Approximate values from a learned model for real and hypothetical materials

compound  functional  remark  formation energy [eV/atom]
Co-B-Y glass (37 at.% B and 11 at.% Y, balance Co)  ML-r2SCAN meta-GGA  a learned potential made the glass  -0.13
Se-Sb-Sn-Ge glass (19 at.% Sb, 18 at.% Sn and 12 at.% Ge, balance Se)  ML-r2SCAN+rVV10  a learned potential made the glass  -0.20